Ag3Bi2ScTe6 in Pmmm, orthorhombic | ML-r2SCAN+rVV10 | hole mass 0.239 m_e
Na2NbTlGe2S6 in P-1, triclinic | ML-r2SCAN+rVV10 | hole mass 1.20 m_e
Cs2Zr2In6Si3Pb2O16 in Pm, monoclinic | ML-r2SCAN | hole mass 1.26 m_e
CsWH2Cl8 in P-1 | ML-r2SCAN+U+rVV10 | hole mass 8.0 m_e
NaCrTiO4 in P2_1/m, monoclinic | ML-r2SCAN | hole mass 6.3 m_e
CaAg4F6 in P1, triclinic | ML-r2SCAN | hole mass 9.1 m_e
Cs2ReICl5 in I4mm, tetragonal | ML-r2SCAN+rVV10 | hole mass 2.66 m_e
Cs4ScU2PaO11 in P21/m | ML-r2SCAN | hole mass 46 m_e
BaReN3 in C2/c, monoclinic | ML-r2SCAN | hole mass 5.2 m_e
NaPb2InCl8 in P2/m | ML-r2SCAN+rVV10 | hole mass 1.45 m_e
SnNb2O7 in Cc | ML-r2SCAN+rVV10 | hole mass 4.0 m_e
Tl2AgScCl6 in R-3 | ML-r2SCAN+rVV10 | hole mass 2.38 m_e
CsLiUSe3 in Cmcm, orthorhombic | ML-r2SCAN+rVV10 | hole mass 5.8 m_e
Ba3Mg2Np2V2Br2O13 in P2/c, monoclinic | ML-r2SCAN | hole mass 24.7 m_e
RaAl2SiS6 in P321, trigonal | ML-r2SCAN | hole mass 2.02 m_e
Ag6Ge2O7 in P21 | ML-r2SCAN | hole mass 3.9 m_e
CaBrF in P4/nmm, tetragonal | ML-r2SCAN | hole mass 1.90 m_e
K7O2At3 in I4/mmm, tetragonal | ML-r2SCAN | hole mass 2.58 m_e
(Ni4H6O4)(NiH4N2S)2 in P-1, triclinic | ML-r2SCAN+rVV10 | hole mass 6.2 m_e
RaTe3Se6(PSe4)2 in P2_1/m, monoclinic | ML-r2SCAN+U | hole mass 1.54 m_e
LaAlSe2 in P21/m | ML-r2SCAN+rVV10 | hole mass 0.36 m_e
MnGa2TeO8 in Cmmm, orthorhombic | ML-r2SCAN+U | hole mass 1.98 m_e
C6H11Cl2O4As in C222_1, orthorhombic | ML-r2SCAN+rVV10 | hole mass 8.4 m_e
CdZnSeO in P3m1, trigonal | ML-r2SCAN | hole mass 0.83 m_e
AgTa(PO4)2 in C2/m, monoclinic | ML-r2SCAN | hole mass 10.1 m_e
Na2K3CoO4 in Pnnm, orthorhombic | ML-r2SCAN+U | hole mass 26.7 m_e
Rb3NbF8 in P6_3mc, hexagonal | ML-r2SCAN | hole mass 14.9 m_e
NaAsCl4F2 in P-3m1, trigonal | ML-r2SCAN+rVV10 | hole mass 3.8 m_e
Cs2K2BeSb2 in R-3m | ML-r2SCAN+rVV10 | hole mass 1.86 m_e
BiCuO2 in Pnma, orthorhombic | ML-r2SCAN+rVV10 | hole mass 3.09 m_e
Rb2Zr3OF12 in R-3m, rhombohedral | ML-r2SCAN | hole mass 24.7 m_e
LiZnAlF6 in P-31c, trigonal | ML-r2SCAN | hole mass 7.9 m_e